Machine-learning estimates, not calculations

## SiTe2(01-11)/PtIn2(110) junction
ML-predicted r²SCAN+rVV10 results
work of separation: 1.04 J/m²